Machine-learned estimates follow: all values approximate what the named method would give, and none is a calculation or measurement. Some random noise has been added.

ML-predicted HSE06 | a complex of one vacancy and three Be and one Zn on adjoining lattice sites in silicon | overall cluster binding energy (all species neutral, positive when more stable than the fully separated parts) | about 6.1 eV
If ML-predicted HSE06 is used for a single AsV defect in Si (Fd-3m) after capturing the Ni interstitial (remark: all defects neutral), the resulting interstitial trapping energy is 3.3 eV.
The ML-predicted HSE06 value of the neutral-interstitial binding energy for interstitial Na held at the vacancy-dopant cluster N2V in Si is 3.4 eV.
Our ML-predicted HSE06 estimate of the pair dissociation energy (energy needed to split the neutral pair into isolated neutral defects) for a complex of the H interstitial and the Pt_Ge substitutional defect at nearest-neighbour separation in SiGe is about 1.87 eV.
Here the neutral-state binding energy for SiGe, ordered as zinc blende (the real alloy is random) containing Fe occupying one Si site and S on the Ge sublattice as nearest neighbours is given by ML-predicted HSE06 as 2.56 eV.
Applied to SiGe, ordered as zinc blende (the real alloy is random) with an extra Au atom between lattice sites sitting right next to N occupying one Si site, ML-predicted HSE06 gives the binding energy (neutral pair relative to its separate neutral parts, positive if bound) as 1.7 eV.
The table lists the ML-predicted HSE06 neutral-pair binding energy (positive when the pair is more stable than its separate neutral parts) for one Sb atom in place of a host Ge atom and the Fe_i defect in adjacent positions in the SiGe, ordered as zinc blende (the real alloy is random) lattice as 0.30 eV.
ML-predicted HSE06 puts the interstitial-to-cluster binding energy for interstitial Cl held at a vacancy with one Se on neighbouring lattice sites in germanium (remark: all defects neutral) at 2.64 eV.
Next is Hf on the Ge sublattice with interstitial Al as its nearest neighbour in germanium, where ML-predicted HSE06 puts the neutral-state binding energy at about 2.8 eV.
For the neutral binding energy (referenced to the two isolated neutral defects, positive if pairing is favoured) for germanium containing the Na_Ge substitutional defect and interstitial Ta as nearest neighbours, the ML-predicted HSE06 value is 2.7 eV.
The table lists the ML-predicted HSE06 neutral complex binding energy for the Mg-on-Si substitution in the first coordination shell of Ta substituting for Si in Si (Fd-3m) as 2.3 eV.
For silicon with the Ba-on-Si substitution sitting right next to one As atom in place of a host Si atom (remark: all defects neutral), we find the ML-predicted HSE06 binding energy to be about 1.8 eV.
Note on SiGe (F-43m) containing Se substituting for Si and Zr at an interstitial site as nearest neighbours: defect-pair binding energy (all species neutral, positive for attraction) with ML-predicted HSE06 is about 1.0 eV.
Result for a single Zr interstitial and the Ti_i defect in adjacent positions in the germanium lattice, ML-predicted HSE06 level, neutral binding energy (referenced to the two isolated neutral defects, positive if pairing is favoured): 1.5 eV.
